Properties predicted by machine learning for materials that may not exist:

CuLa6Pd2 (C2/m) by ML-r2SCAN+rVV10 -> predicted E_gap 0.00 eV
amorphous P9In91 by ML-r2SCAN+rVV10 (remark: a learned potential made the glass) -> Young's modulus of elasticity 39.5 GPa